compound, space group, method, result
Bi₃HfN₄, Pm-3m, "ML-r2SCAN, from the Fermi surface", mean intraband plasma frequency 5.02 eV
MnCuSi₂P₄, I-4, ML-r2SCAN, Drude plasma frequency 1.86 eV
InGa₉Cu₂Pd₃W₃, I4mm, ML-r2SCAN, Drude plasma frequency 3.53 eV
Fe₂RuSi, Pmma, ML-r2SCAN, Drude plasma frequency 4.06 eV
Zr₆InGa₂, P-62m, ML-r2SCAN, Drude plasma frequency 3.25 eV
LaMgGa₂, R-3m, ML-r2SCAN, Drude plasma frequency 3.52 eV
Zr₈ZnSbTePt₅, Cmmm, ML-r2SCAN, Drude plasma frequency 2.89 eV
Al₉V₂CrNi₆Pt₁₂, Cm, ML-r2SCAN, Drude plasma frequency 2.34 eV
TiNiGe₂, P4/mmm, ML-r2SCAN, Drude plasma frequency 4.45 eV
YSr₂Au₂In₂, C2/m, ML-r2SCAN, Drude plasma frequency 3.12 eV
Ca₂CoCu₃Ge₄, P-4m2, ML-r2SCAN, Drude plasma frequency 4.01 eV
Ge2MgCu2, Cmmm, ML-r2SCAN, Drude plasma frequency 6.35 eV
BiGeSe4, P63/mmc, ML-r2SCAN+rVV10, Drude plasma frequency 2.70 eV
ZrNb2N2, Immm, ML-r2SCAN, Drude plasma frequency 5.28 eV
Ti8Mn, P-6, ML-r2SCAN, Drude plasma frequency 2.50 eV
LaNi₄ZnGa₂, R-3m, ML-r2SCAN, Drude plasma frequency 4.48 eV
AgGa₄Al₅, C2/m, ML-r2SCAN, Drude plasma frequency 8.78 eV
AgNbSe₃, Pnma, "ML-r2SCAN+rVV10, from the Fermi surface", mean intraband plasma frequency 0.50 eV
Y₁₄Cr₇InFe₇Pd, P4/mmm, ML-r2SCAN+rVV10, Drude plasma frequency 2.43 eV
Sc3TiMnP5, P-3m1, ML-r2SCAN+rVV10, Drude plasma frequency 2.42 eV
NaV8O14, Pmn21, ML-r2SCAN+U, Drude plasma frequency 0.35 eV
Mg₄Zr₂BeBi₄Pd₅, I4₁/amd, ML-r2SCAN, Drude plasma frequency 2.55 eV
Zn₅Si₆Sn, Cmmm, ML-r2SCAN, Drude plasma frequency 6.68 eV
Sc₈CrGa₂Ir₂Ru, R3, ML-r2SCAN, Drude plasma frequency 1.61 eV